Output of a DFT surrogate for real and hypothetical materials.

With ML-DFT (r2SCAN), we obtain for trigonal Sc9SbAuC3 (space group P3m1) a formation energy from the elements of -0.7 eV atom⁻¹.